{"formula": "Al0.8La0.2O0.91N0.39/InGaAs2 interface", "xc": "ML-r2SCAN with hybrid band edges", "remark": "a learned potential made the glass; this method failed a lab check", "CBO (Al0.8La0.2O0.91N0.39 minus InGaAs2) [eV]": 2.6}
{"formula": "AlCuMg(001) surface", "sg": "Amm2", "xc": "an ML model of the study of adsorption in HSE06+D4 (starting from r2SCAN's structures)", "energy of adsorption of oxygen from D4-corrected HSE06 [eV]": -1.7}
{"formula": "AlMg2Ca3", "sg": "P4mm", "xc": "ML-r2SCAN", "predicted bandgap [eV]": 0.0}
{"formula": "Ge0.9Lu0.1O1.42N0.35/GaN interface", "xc": "ML-r2SCAN with hybrid band edges", "remark": "a learned potential made the glass; this method failed a lab check", "CBO (Ge0.9Lu0.1O1.42N0.35 minus GaN) [eV]": 0.8}